Surrogate-model predictions for real and hypothetical materials (not calculations)

When cubic GeTe(111) with a face-centered cubic Rh(111) overlayer is calculated with ML-r2SCAN+rVV10 (remark: this method failed a lab check), the separation work is 2.43 J/m^2.

When Pm-3m FeRh(110) on Fm-3m NdTe(100) is calculated with ML-r2SCAN+rVV10 (remark: this method failed a lab check), the separation work is 2.09 J/m^2.